Please note that all values here are machine-learned estimates of the indicated method's results, not actual calculations or measurements. Some random noise has been added.

For a pair of adjacent defects in SiGe, ordered as zinc blende (the real alloy is random) comprising the Ru-on-Si substitution and substitutional S on the Si site, estimated HSE06 gives the binding energy (energy released when two neutral defects form a neutral pair) as about 1.18 eV.
The estimated r2SCAN bulk-to-interface transfer energy (dopant energy at the best interface site minus that in the semiconductor) for Pd at an interstitial site at the Si(110) face beneath a layer of Ti (remark: an idealized interface) is about -2.6 eV.
The binding energy (neutral pair relative to its separate neutral parts, positive if bound) for the 1NN complex of the B_Ce substitutional defect with Sb substituting for O in fluorite CeO2, according to estimated HSE06, is about 4.4 eV.
The short answer is that the estimated r2SCAN interface segregation energy (referenced to the dopant inside the semiconductor, negative if the best interface site attracts it) for the C_Si substitutional defect sitting between the Ni3Sn4 film and the Si(111) surface (remark: an idealized interface) is about -0.81 eV.
The estimated HSE06 number for the association energy (energy released on pairing, with all species neutral) of bulk 2H-MoS2 containing substitutional Co on the Mo site and Sn substituting for Mo as nearest neighbours is 1.17 eV.
Note on the interface between Ag(001) and paratellurite-type TeO2(101) containing 0.90 ML of Cl (remark: not checked against measurements): interfacial work of separation with estimated r2SCAN is 0.1 J/m2.
The estimated HSE06 number for the neutral-state binding energy of a defect pair in Si3N4 with an interstitial Na atom next to Pd occupying one Si site is 5.4 eV.
In this work, the defect-pair binding energy (all species neutral, positive for attraction) for germanium containing an extra B atom between lattice sites and an extra Pd atom between lattice sites as nearest neighbours at the estimated HSE06 level is about 1.3 eV.
Going by estimated r2SCAN+rVV10, the work of adhesion (energy per area to part the interface into relaxed surfaces, leaving the impurity where the energy is lower) for the In(101)-on-Sr-ended SrVO3(001) (cubic perovskite structure) interface carrying 0.88 ML of N (remark: this method has passed no lab check, and failed one on pairs that react) should be 0.4 J/m2.
Turning to the Se_Si substitutional defect at the junction of RhSi and Si(110) (remark: an idealized interface), the estimated r2SCAN energy of segregation (dopant at the optimal interface site minus dopant in the semiconductor) amounts to about -2.15 eV.
The estimated HSE06 functional places the binding energy for one Zr atom in place of a host Si atom as a nearest neighbour of F at a site normally held by Si in SiGe, ordered as zinc blende (the real alloy is random) (remark: all defects neutral) at 1.78 eV.
Within the estimated HSE06 approximation, the binding energy (energy released when two neutral defects form a neutral pair) for monolayer MoSe2 with an added Ta atom on top of the layer sitting right next to Sb on the Se sublattice takes the value -0.58 eV.
Note on the Sc interstitial at an interface site in the LaB6/Si(111) stack (remark: an idealized interface): interface segregation energy with estimated r2SCAN is -1.5 eV.
Applied to a single Cr atom replacing B next to an extra Cu atom between lattice sites in bulk hexagonal BN (remark: all defects neutral), estimated HSE06 gives the pairwise binding energy as 1.59 eV.
Property: defect binding energy (pair and separate parts all uncharged, positive means bound); system: one Se atom in place of a host As atom with Be on the Ga sublattice as its nearest neighbour in In0.5Ga0.5As, with In and Ga in alternate (001) planes (the real alloy is mostly random); estimated HSE06 value: about 1.1 eV.
